SnSiSe3 (C2/m), (001) surface by ML-r2SCAN+rVV10 → ionization potential 5.4 eV
Ce(001)/paratellurite-type TeO2(100) by ML-r2SCAN+rVV10 with HSE06 band edges → electron Schottky barrier 1.5 eV
Cr3NbO11 (P2_1/m) by ML-r2SCAN+U+rVV10 → estimated band-gap energy 0.5 eV
Sn2LiBr5 (Pnma) by ML-HSE06 → high-frequency dielectric constant 4.8
CoCs4Se4 (P4_2/nmc), (110) facet by ML-r2SCAN → ionization potential 3.4 eV
Ba2NiMoO6 (I4/m), Mo and Ni on each other's sites, charge: 0 by ML-r2SCAN+U → swap energy ΔE_swap for two nearby atoms 2.8 eV
VZn3 on an InAlP2(110) substrate by ML-r2SCAN with HSE06 band edges (remark: this method failed a lab check) → electron Schottky barrier 1.1 eV
Be2LiNaF6 (C2/c) by ML-r2SCAN (remark: without LO-TO splitting) → maximum zone-center phonon frequency (no LO-TO splitting) 924 cm^-1